Within ML-HSE06, a Ni_{Zn} center in AgZn₂GaO₄ [I-42m] (remark: further charges may be stable) is found to have a transition level above valence band (+1/0) of 0.3 eV.
Within ML-r2SCAN+rVV10 with HSE06 band edges, a F_{Se} center in W₂SeS₃ [Pm] (remark: further charges may be stable) is found to have a transition level above valence band (+1/0) of 0.8 eV.
A F_{S} center in RaV₂S₆ [Pbam] was studied in ML-HSE06 (remark: further charges may be stable), where its transition level above valence band (+1/0) equals 0.4 eV.
Within ML-r2SCAN with HSE06 band edges, a Bi_{O} center in bismuthyl nitrate (BiO(NO₃)) [P2₁/c] (remark: further charges may be stable) is found to have a transition level above valence band (+1/0) of 2.5 eV.
Within ML-r2SCAN+rVV10 with HSE06 band edges, a P_{In} center in InPS₄ [I-4] (remark: further charges may be stable) is found to have a transition level above valence band (+1/0) of 1.2 eV.
Within ML-HSE06, a S_{P} center in SrCaP₂ [P-62m] (remark: further charges may be stable) is found to have a transition level above valence band (+1/0) of 0.2 eV.
Within ML-HSE06, a Si_{Ga} center in Ca₂YGaTe₅ [Cmc2₁] (remark: further charges may be stable) is found to have a transition level above valence band (+1/0) of 0.9 eV.
A Nb_{Ti} center in Ti₃SnO₇ [P2₁] was studied in ML-HSE06 (remark: further charges may be stable), where its transition level above valence band (+1/0) equals 2.1 eV.
Within ML-HSE06, a Ga_{Ge} center in MgGeSb₂ [I-42d] (remark: further charges may be stable) is found to have a transition level above valence band (+1/0) of 0.0 eV.
Within ML-HSE06, a Cl_{O} center in B₂O₂ [I4/mmm] (remark: further charges may be stable) is found to have a transition level above valence band (+1/0) of 2.8 eV.
A V_{Te} center in RbBi₅Te₈ [C2/m] was studied in ML-r2SCAN+rVV10 with HSE06 band edges (remark: further charges may be stable), where its transition level above valence band (+1/0) equals 0.7 eV.
Within ML-r2SCAN with HSE06 band edges, Cr on Mg's site in Mg4CdS5 [I-4m2] (remark: further charges may be stable) is found to have a transition level above valence band (+1/0) of 1.5 eV.
Within ML-HSE06, a S_{B} center in Sr₃B₂S₆ [C2/m] (remark: further charges may be stable) is found to have a transition level above valence band (+1/0) of 1.0 eV.
Within ML-HSE06, a Hᵢ center in CoFe₂S₃ [Imm2] (remark: further charges may be stable) is found to have a transition level above valence band (+1/0) of 1.1 eV.
Within ML-HSE06, interstitial Lu in AcLuO3 [Pnma] (remark: further charges may be stable) is found to have a transition level above valence band (+1/0) of 5.3 eV.
A Bi_{Ag} center in AgBiF₄ [I4/mcm] was studied in ML-HSE06 (remark: further charges may be stable), where its transition level above valence band (+1/0) equals 3.1 eV.